Learned estimates of DFT results for materials that may not exist (not simulated directly):

At the ML-DD-r2SCANH with spin-orbit coupling level, orthorhombic Sr₃CaGe₃P₆ [Pccm, #49] shows an excess of the least direct gap over the band gap by DD-r2SCANH of 0.034 eV. At the ML-DD-r2SCANH level, rhombohedral NaLaS₂ (sodium lanthanum sulfide) [R3̄m, #166] shows an excess of the least direct gap over the band gap by DD-r2SCANH of 0.519 eV. At the ML-DD-r2SCANH with spin-orbit coupling level, triclinic SrY₄Hf₆S₄O₁₅ [P1̄, #2] shows an excess of the least direct gap over the band gap by DD-r2SCANH of 0.008 eV. At the ML-DD-r2SCANH with spin-orbit coupling level, Li3SbO4 [Pmn21] shows an excess of the least direct gap over the band gap by DD-r2SCANH of 0.028 eV. According to ML-DD-r2SCANH with spin-orbit coupling, monoclinic cesium hafnium tin telluride Cs₂HfSnTe₄ [P2/c, #13] has an excess of the least direct gap over the band gap by DD-r2SCANH of 0.068 eV. At the ML-DD-r2SCANH with spin-orbit coupling level, SiS [I41/a] shows an excess of the least direct gap over the band gap by DD-r2SCANH of 0.041 eV. According to ML-DD-r2SCANH with spin-orbit coupling, orthorhombic RbCuHfSeO₂ [Cmcm, #63] has an excess of the least direct gap over the band gap by DD-r2SCANH of 0.013 eV. According to ML-DD-r2SCANH with spin-orbit coupling, Dy2O3 [P3m1] (remark: 4f levels left out) has an excess of the least direct gap over the band gap by DD-r2SCANH of 0.167 eV.